Q: What does ML-r2SCAN give for BaCuAs2 (P4/nmm)?
A: The root-mean-square Fermi velocity is 6.22 ×10⁵ m/s.

Q: What does ML-r2SCAN give for Sr2RhZn7 (P-4m2)?
A: The root-mean-square Fermi velocity is 6.22 ×10⁵ m/s.

Q: What does ML-r2SCAN give for PtGaGe2 (Pmc21)?
A: The root-mean-square Fermi velocity is 7.56 ×10⁵ m/s.

Q: What does ML-r2SCAN give for LiSmSb2 (Pnma)?
A: The root-mean-square Fermi velocity is 4.37 ×10⁵ m/s.

Q: What does ML-r2SCAN give for ScMn2Sb (Fm-3m)?
A: The root-mean-square Fermi velocity is 3.72 ×10⁵ m/s.

Task: estimate the ML-r2SCAN+rVV10 result for Sr2LaGeSe5 (Cmc21).
Answer: root-mean-square Fermi velocity 8.7 ×10⁵ m/s

Q: What does ML-r2SCAN+U give for LaYb2VO6 (C2/m)?
A: The root-mean-square Fermi velocity is 0.480 ×10⁵ m/s.

Task: estimate the ML-r2SCAN result for Mg2Ir7 (C2/c).
Answer: root-mean-square Fermi velocity 2.96 ×10⁵ m/s